These notes report only estimates from a machine-learned model of what the named methods would give, not calculations or measurements. Some random noise has been added.

The short answer is that the ML-predicted HSE06 binding energy (drop in energy from two distant neutral defects to one neutral pair) for crystalline InGaZnO4, with Ga and Zn ordered in rows with the La-on-In substitution sitting right next to Ge at a site normally held by In is 0.9 eV.
For reference, the ML-predicted r2SCAN best-site segregation energy (interface minus semiconductor interior) for N substituting for Si at the junction of EuSi2 (ThSi2 type) and SiGe(001) (remark: an idealized interface) is about -1.5 eV.
ML-predicted r2SCAN puts the solute segregation energy (energy with the dopant at its preferred interface site less that with it in the semiconductor) for the Be_Si substitutional defect where ReSi meets Si(111) (remark: an idealized interface) at -1.94 eV.
ML-predicted r2SCAN interface segregation energy for interstitial vanadium at the Si(110) face beneath a layer of Ni2Ge (remark: an idealized interface): -2.4 eV.
Turning to an interstitial vanadium atom at an interface site in the Zn/SiGe(001) stack (remark: an idealized interface), the ML-predicted r2SCAN dopant segregation energy amounts to -1.4 eV.
The ML-predicted r2SCAN number for the separation energy per unit area (after relaxation, impurity kept on the side that minimizes the energy) of the In(101)/fluorite-type CeO2(111) stack with 0.89 ML of F between the layers (remark: not checked against measurements) is about 1.3 J/m2.
The ML-predicted r2SCAN value of the dopant segregation energy for one Hf atom in an interstitial position at the boundary between Si(111) and a film of YPb2 (relaxed from COD 1523371) (remark: an idealized interface) is about -2.5 eV.
